Values estimated by a neural network.

* Cr3Co2SiC (Fd-3m), (311) surface: ML-PBEsol surface energy per unit area 3.2 J m-2